Estimated by a model fitted to DFT

Q: What does ML-estimated DFT-HSE06 give for S on O's site next to Si on O's site in HfO2 [Pca21] (remark: shallow levels aren't counted)?
A: The charge-state transition level (2-/4-) referenced to the VBM is 6.01 eV.